# Output of a DFT surrogate for possibly hypothetical materials (not first-principles results)

Calculations on monoclinic C₅HfZr₅ (Cm) with ML-r2SCAN yield a formation energy of -1.0 eV/atom.